# ML estimates for possibly hypothetical materials (not simulated directly)

According to ML-r²SCAN+rVV10, the monolayer PbI2/Ta(110) interface has an ideal work of separation (unrelaxed) of 2.30 J/m^2.
According to ML-r²SCAN+rVV10, amorphous As59Ga24Se17 (remark: a learned potential made the glass) has a ΔEf of -0.19 eV/atom.
According to ML-r2SCAN, melt-quenched amorphous Y0.59La0.26Si0.15O0.89N0.46 (remark: a learned potential made the glass) has a low-frequency dielectric constant of 21.3.
According to ML-r2SCAN, Zr3Sc9Sn2CN4 in P4/mmm has a ρ(300 K) of 41.5 μΩ cm.
According to ML-r²SCAN with HSE06 band edges, antimony on the titanium site (Sb_Ti) in Sb2TiO5 in #62 (remark: further charges may be stable) has an acceptor level (0/-1) above Ev of 1.95 eV.
According to ML-r²SCAN+rVV10 with HSE06 band edges, the monolayer BiOI/IrO2(110) interface (remark: this method failed a lab check) has a Schottky barrier to the conduction band of 0.02 eV.
At the ML-r²SCAN with HSE06 band edges level, an oxygen atom occupying a tellurium lattice site (O_Te) in Nb3Sb2Te5 in #217 (remark: further charges may be stable) shows an acceptor level (0/-1) above Ev of 0.87 eV.
According to ML-r²SCAN+rVV10, amorphous Ni68Ge22Bi10 oxide (remark: a learned potential made the glass) has a ρ of 5.82 g/cc.